GaAs1−xPx (x = 0.9375)/In0.125Al0.125Ga0.75P heterostructure on a (001) GaP substrate by ML-HSE06 + SOC (remark: this method failed a lab check) => CBM of In0.125Al0.125Ga0.75P relative to GaAs0.0625P0.9375 -0.11 eV
rhombohedral LaSe2Tl (R-3m, No. 166), Sb replacing Se (Sb_Se) by ML-HSE06 hybrid DFT (remark: further charges may be stable) => (−1/0) acceptor level above the valence band 0.28 eV
hexagonal InGaO3(0001)/cubic CdS(100) stack by ML-r2SCAN+rVV10 (remark: this method failed a lab check) => interface separation energy 1.01 J/m^2
monoclinic Ag4Se4Si (31-2) (Cm, No. 8), from the bulk band edges by ML-r2SCAN+rVV10 => ionization potential 5.53 eV
orthorhombic NSiTi3 (130) (Cmcm, No. 63) by ML-RPBE => H adsorption energy (RPBE) -1.19 eV
tetragonal AgAlPd2Rh2Se2 (P-4m2, No. 115) by ML-r2SCAN meta-GGA => predicted electronic band gap 0.00 eV
AgIn5Hf2(BO3)8 (P63/m) by ML-optB86b-vdW => ΔHf -2.38 eV atom⁻¹
monoclinic GdMnNbTe4 (P2/m, No. 10) by ML-HSE06 hybrid DFT => predicted electronic band gap 0.00 eV
LiPbP3O9 (R3) by ML-r2SCAN and HSE06 => high-frequency relative permittivity 2.75
cubic PbF2(110)/rhombohedral ZrCl2(0001) stack by ML-r2SCAN+rVV10 (remark: this method failed a lab check) => interface separation energy 0.25 J/m^2
SrPbBr4 (P2/m) by ML-HSE06 hybrid DFT => predicted electronic band gap 4.07 eV
a-SiAlON (33.4 at.% Si, 3.7 at.% Al, 44 at.% O and 18.9 at.% N) by an ML model of a learned potential => ρ_mass 2.56 g/cc